Surrogate-model predictions

Within ML-predicted r2SCAN+rVV10, a tetragonal FeNi(001)/cubic Rb2Se(110) junction (remark: this method failed a lab check: work of separation) is found to have an ideal work of separation of 0.8 J m⁻².
a TiSi2(111) [Fddd]/hcp Lu(0001) junction was studied in ML-predicted r2SCAN+rVV10, where its ideal work of separation equals 3.2 J m⁻².
Within ML-predicted r2SCAN+rVV10, a C49 ZrSi2(010)/monoclinic ZnSiO3(110) junction (remark: this method failed a lab check: work of separation) is found to have an ideal work of separation of 2 J m⁻².
Within ML-predicted r2SCAN+rVV10, a bcc V(111)/rhombohedral Pt2Te3(0001) junction is found to have an ideal work of separation of 2.9 J m⁻².
Pm-3m TaIr3(100) on Fdd2 Ba3P4(110) was studied in ML-predicted r2SCAN+rVV10 (remark: this method failed a lab check: work of separation), where its ideal work of separation equals 2.7 J m⁻².
P4/mcc TaTe4(100) on Fm-3m Pt(110) was studied in ML-predicted r2SCAN+rVV10, where its ideal work of separation equals 2 J m⁻².
Within ML-predicted r2SCAN+rVV10, Imm2 SrSi6N8(110) on Pnma BaCu2Se2(001) is found to have an ideal work of separation of 1.7 J m⁻².
Within ML-predicted r2SCAN+rVV10, a wurtz-stannite Cu2HgSiS4(010)/monoclinic As2Te3(001) junction is found to have an ideal work of separation of 0.3 J m⁻².
Within ML-predicted r2SCAN+rVV10, a tetragonal Ba2ZnN2(110)/cubic TiCoSb(110) junction is found to have an ideal work of separation of 1.7 J m⁻².
a rhombohedral NaYS2(0001)/M'-GdTaO4(010) junction was studied in ML-predicted r2SCAN+rVV10, where its ideal work of separation equals 0.4 J m⁻².
Within ML-predicted r2SCAN+rVV10, the CuAl2-structured Ni2B(112)/Cu(001) interface (remark: this method has passed no lab check, and failed one on pairs that react) is found to have an ideal work of separation of 3.7 J m⁻².
Fd-3m Fe3O4(110) on Im-3m Fe(110) was studied in ML-predicted r2SCAN+rVV10, where its ideal work of separation equals 3.2 J m⁻².
a tetragonal AgYTe2(001)/λ-LaBO3(101) junction was studied in ML-predicted r2SCAN+rVV10, where its ideal work of separation equals 1 J m⁻².
Within ML-predicted r2SCAN+rVV10, the spinel-structured MgAl2O4(001)/CoAl(110) interface (remark: this method failed a lab check: a work of adhesion's change between two substrates) is found to have an ideal work of separation of 0.7 J m⁻².
a cubic RuAl(110)/hexagonal ZrNi3(10-10) junction was studied in ML-predicted r2SCAN+rVV10, where its ideal work of separation equals 4.6 J m⁻².
a cubic NaCl(110)/orthorhombic Sb2Se3(100) junction was studied in ML-predicted r2SCAN+rVV10, where its ideal work of separation equals 0.3 J m⁻².